# Properties predicted by machine learning for known or invented materials (not calculations)

ML-HSE06 run on trigonal O18Sc6Te2W (space group P321) finished: clamped-ion dielectric permittivity ε(∞) = 4.08